Machine-learning estimates, not calculations

monoclinic HfO2 (space group P21/c), P-As pair (P_O–As_Hf) by ML-predicted HSE06 (remark: shallow levels aren't counted) → (8+/6+) transition level above the valence band 0.6 eV
alpha-Al2O3 (space group R-3c), Mn-Cl pair (Mn_Al–Cl_O) by surrogate HSE06 (remark: shallow levels aren't counted) → (2+/+) double donor level above the valence band 1.69 eV